* Sc30TeSe21S8 (Imm2): ML-r2SCAN average linear thermal expansion coefficient at 300 K 12.9 ppm/°C
* fcc Pt, isolated Ti solute atom: ML-r2SCAN heat of solution ΔH_sol from the pure element -4.15 eV
* CaIn (Pm-3m): ML-r2SCAN ρ(300 K) 19.0 μΩ cm
* Ti₂N in contact with Si (111), with P segregated at the interface: ML-r2SCAN interfacial energy γ 0.72 J/m²
* monoclinic O₆TiZr₂ (P2₁/c, No. 14), (1 0 0) surface plane: ML-r2SCAN VBM depth below vacuum 7.48 eV
* tetragonal Al₄C₅Po₄Zr₅ (I4/mmm, No. 139), (0 0 1) surface plane: ML-r2SCAN workfunction 4.11 eV
* Sr4Se2S (Cmmm): ML-r2SCAN plasma frequency ωp 1.51 eV
* junction between SrZrₓTi₁₋ₓO₃ (x = 0.25) and SrₓPb₁₋ₓTiO₃ (x = 0.5) grown on PbHf₀.₂₅Sn₀.₇₅O₃(001): an ML model of a dielectric-dependent hybrid+SOC (remark: this method failed a lab check) valence-band offset (SrZr₀.₂₅Ti₀.₇₅O₃ minus Sr₀.₅Pb₀.₅TiO₃) -0.73 eV
* hexagonal Ag₁₁Al₄Au₃₃La₃Sc (P6₃/mmc, No. 194): ML-r2SCAN G-modulus 25.5 GPa
* monoclinic Cs₃SbS₄·H₂O (P2₁/c, No. 14): ML-r2SCAN bulk modulus K 13.8 GPa
* triclinic C₂₆H₃₂N₂NiO₂S₄ (P1̄, No. 2): ML-r²SCAN+rVV10 and HSE06 electronic dielectric constant 3.08
* amorphous B84Si16 oxide: ML-r²SCAN+rVV10 (remark: a learned potential made the glass) E_form -2.62 eV/atom
* junction between β-(AlₓGa₁₋ₓ)₂O₃ (x = 0.625) and β-(AlₓGa₁₋ₓ)₂O₃ (x = 0.75) grown on β-Al₀.₇₅Ga₁.₂₅O₃(2̄01): an ML model of a dielectric-dependent hybrid+SOC (remark: this method failed a lab check) valence-band offset (β-Al₁.₂₅Ga₀.₇₅O₃ minus β-Al₁.₅Ga₀.₅O₃) 0.09 eV
* cubic BCsO₄Ti (F4̄3m, No. 216): ML-r2SCAN bulk modulus K 124 GPa
* Ra8Pa4AlFe3O24 (C2/c): ML-r²SCAN+U effective mass of electrons 28 m₀
* Er₅Si₃ in contact with Si (001), with S segregated at the interface: ML-r²SCAN with HSE06 band edges (remark: this method failed a lab check; 4f levels left out) n-type SBH 0.21 eV
* AlP0.25Sb0.75/In0.6875Al0.0625Ga0.25As0.6875Sb0.3125 on In0.0625Ga0.9375Sb(001): ML-HSE06+SOC (remark: this method failed a lab check) valence-band offset (AlP₀.₂₅Sb₀.₇₅ minus In₀.₆₈₇₅Al₀.₀₆₂₅Ga₀.₂₅As₀.₆₈₇₅Sb₀.₃₁₂₅) -0.14 eV
* monoclinic MgO₆P₂ (C2/c, No. 15), yttrium interstitial, Δμ at the growth limit of lowest defect ΔHf: ML-r²SCAN with HSE06 band edges (remark: further charges may be stable) defect formation energy with EF halfway between the VBM and CBM 4.80 eV
* monoclinic AgBiGeS₃ (P2₁/m, No. 11): ML-r²SCAN+rVV10 effective mass of electrons 0.39 m₀
* orthorhombic CdCoF₁₀MoNa₂ (Pmn2₁, No. 31): ML-r²SCAN+U effective mass of electrons 13.9 m₀
* amorphous strontium silicon tantalum oxide (Sr₀.₅Si₀.₃₆Ta₀.₁₄O₁.₅₇): an ML model of a learned potential mass per unit volume 4.41 g/cm^3
* β-Al0.5Ga1.5O3/β-Al1.25Ga0.75O3 on β-AlIn0.25Ga0.75O3(001): an ML model of a dielectric-dependent hybrid+SOC (remark: this method failed a lab check) conduction-band offset (β-Al₁.₂₅Ga₀.₇₅O₃ minus β-Al₀.₅Ga₁.₅O₃) 0.74 eV
* monoclinic CdO₆Sr₂U (P2₁/c, No. 14): ML-r²SCAN+U valence-band hole effective mass 2.17 m₀
* tetragonal O₅SnZn₄ (I4̄, No. 82): ML-r²SCAN, without spin-orbit coupling, over all directions effective mass of electrons 0.46 m₀